Rough figures, taken from calculations and perturbed at random

monoclinic ZrO2, C_O substitutional defect and La on the Zr sublattice on neighbouring sites
functional: approximate HSE06
binding energy in the neutral charge state: 3.07 eV

monoclinic HfO2 in P21/c, H_i-O_i pair
functional: approximate HSE06
binding energy when E_F lies at the conduction band's bottom: 0.02 eV